A fitted model's guesses for real and hypothetical materials.

## C₁₃Li₈Br₂ClNO (#2)
ML-r²SCAN+rVV10 shifted to the HSE06 gap results
predicted onset energy in excess of the band gap E_g: 0.186 eV

## Bi₄MgO₇ (#12)
ML-r²SCAN shifted to the HSE06 gap results
predicted onset energy in excess of the band gap E_g: 0.471 eV